Machine-learning estimates, not calculations

| formula | method | remark | result |
|---|---|---|---|
| film of RuAl(110) on SiC(110) (zinc blende type) | ML-r²SCAN+rVV10 | this method failed its lab check | work of separation (WoS) 3.7 J/m² |
| Fm-3m Co(110) on Imma Zn2SnO4(100) [spinel (110)] | ML-r²SCAN+rVV10 | this method failed a lab check: work of separation | work of interfacial separation 2 J/m² |
| Rb2CaH4(001) deposited on hexagonal BN(0001) | ML-r²SCAN+rVV10 | - | work of interfacial separation 0.2 J/m² |
| Ti3O(0001) deposited on CuS(0001) | ML-r²SCAN+rVV10 | - | work of interfacial separation 5.1 J/m² |
| Imma Zn2SnO4(010) [spinel (110)] on R-3m RbTmS2(10-14) | ML-r²SCAN+rVV10 | - | work of interfacial separation 1.4 J/m² |
| I4/mcm Pt3Ge(112) on P4/mmm FePd(001) | ML-r²SCAN+rVV10 | - | work of interfacial separation 3.9 J/m² |
| Fm-3m Cu(100) on Pbca PdSe2(001) | ML-r²SCAN+rVV10 | this method failed a lab check: work of separation | work of interfacial separation 1.5 J/m² |
| NbB2(10-11) deposited on hexagonal Co(10-11) | ML-r²SCAN+rVV10 | - | work of interfacial separation 3.9 J/m² |
| Fm-3m Co2MnGe(110) on P42/mnm SnO2(100) | ML-r²SCAN+rVV10 | this method failed a lab check: work of separation | work of interfacial separation 1.9 J/m² |
| HoTl(110) deposited on CrB4(101) | ML-r²SCAN+rVV10 | - | work of interfacial separation 2.8 J/m² |
| Pt3Te4(0001) deposited on K2PtS2(011) | ML-r²SCAN+rVV10 | this method failed a lab check: work of separation | work of interfacial separation 0.4 J/m² |
| Pm-3m RuAl(110) on P6/mmm MgB2(0001) | ML-r²SCAN+rVV10 | - | work of interfacial separation 5.1 J/m² |
| RuO2(100) deposited on tetragonal GeO2(101) | ML-r²SCAN+rVV10 | this method failed a lab check: work of separation | work of interfacial separation 2.3 J/m² |
| CoPt(100) deposited on cubic ZrO2(111) | ML-r²SCAN+rVV10 | this method failed a lab check: work of separation | work of interfacial separation 1.4 J/m² |
| P-62m Pd2Si(0001) on P63/mmc Nb2AlC(0001) | ML-r²SCAN+rVV10 | - | work of interfacial separation 4.7 J/m² |
| LaSe(100) deposited on YNiSb(110) | ML-r²SCAN+rVV10 | this method failed a lab check: work of separation | work of interfacial separation 1.5 J/m² |